Estimates for ideal, clean interfaces

With ML-estimated r²SCAN+rVV10, we obtain for hexagonal CrSb (0001)/Mn5Si3-type Ti5Si3 (0001) an interface separation energy of 3.1 J m⁻². With ML-estimated r²SCAN+rVV10, we obtain for cubic Li2Se (110)/orthorhombic SrCO3 (001) an interface separation energy of 0.7 J m⁻². With ML-estimated r²SCAN+rVV10, we obtain for trigonal ZrTe2 (0001)/hexagonal MnAs (10-11) an interface separation energy of 0.7 J m⁻². With ML-estimated r²SCAN+rVV10, we obtain for Fd-3m HfW2(100) on R-3m Y2C(0001) an interface separation energy of 2.8 J m⁻². With ML-estimated r²SCAN+rVV10, we obtain for TiAl3-type NbGa3 (001)/trigonal AgScSe2 (10-10) (remark: this method failed a lab check: work of separation) an interface separation energy of 1.6 J m⁻². With ML-estimated r²SCAN+rVV10, we obtain for orthorhombic ScGe2 (001)/tetragonal Mn3Ga (001) an interface separation energy of 2.8 J m⁻². With ML-estimated r²SCAN+rVV10, we obtain for hexagonal Nb2GaC (0001)/orthorhombic WTe2 (001) an interface separation energy of 1.9 J m⁻². With ML-estimated r²SCAN+rVV10, we obtain for β-DyH2 (110)/orthorhombic CuSe2 (010) an interface separation energy of 2.3 J m⁻². Calculations on rhombohedral Ni3S2 (01-12)/orthorhombic Ba3P4 (010) with ML-estimated r²SCAN+rVV10 (remark: this method failed a lab check: work of separation) yield an interface separation energy of 1.5 J m⁻². Calculations on face-centered cubic Pt (100)/cubic Ca (110) with ML-estimated r²SCAN+rVV10 yield an interface separation energy of 4 J m⁻². Calculations on tetragonal SrAu2O4 (112)/tetragonal BAsO4 (100) with ML-estimated r²SCAN+rVV10 yield an interface separation energy of 1.2 J m⁻². With ML-estimated r²SCAN+rVV10, we obtain for R-3m CsICl2(01-12) on P-62m SrAs(10-10) an interface separation energy of 1.4 J m⁻².